# Output of a DFT surrogate for materials that may not exist (not first-principles results)

We ran ML-r2SCAN on VNi8B2 in C2/m and found that its daylight through a 10 nm film is 16.7 %. When Ca3LaSiPt6 in C2 is calculated with ML-r2SCAN, the daylight through a 10 nm film is 29.7 %. When Cu4LaP3 in P-62m is calculated with ML-r2SCAN, the daylight through a 10 nm film is 28.5 %. When Mo2Nb9Tc4V3 in I4/mmm is calculated with ML-r2SCAN, the daylight through a 10 nm film is 14.1 %. We ran ML-r2SCAN on AuMg2Na3 in Fd-3m and found that its daylight through a 10 nm film is 49.1 %. We ran ML-r2SCAN on C2Ga2Hf3Sn in P-42m and found that its daylight through a 10 nm film is 24.2 %. When Ga4LaPd2Sr in Amm2 is calculated with ML-r2SCAN, the daylight through a 10 nm film is 30.0 %. When CuIn8Y2 in P4/mmm is calculated with ML-r2SCAN, the daylight through a 10 nm film is 16.8 %. We ran ML-r²SCAN+rVV10 on Ag4Br9K3 in P3 and found that its daylight through a 10 nm film is 94 %. When Ag2La2Ni in Amm2 is calculated with ML-r2SCAN, the daylight through a 10 nm film is 30.7 %. We ran ML-r2SCAN on Pd8Y in I4/mmm and found that its daylight through a 10 nm film is 27.3 %. When Ge2La4RhS3Sc2 in Pm is calculated with ML-r²SCAN+rVV10, the daylight through a 10 nm film is 37.0 %. When MgPt4Zn in P21/m is calculated with ML-r2SCAN, the daylight through a 10 nm film is 21.3 %. We ran ML-r2SCAN on AgGaPdZn2 in Cmcm and found that its daylight through a 10 nm film is 22.4 %. When Nb4Se3Sn2Te6 in Immm is calculated with ML-r2SCAN, the daylight through a 10 nm film is 30.5 %. We ran ML-r2SCAN on Ag2AlCa2Sm2Zn in F-43m and found that its daylight through a 10 nm film is 35.2 %.